At the ML-r2SCAN level, Ca3Zn7In14Si7N30 in P-1 shows an ionic dielectric constant ε_ion of 8.6.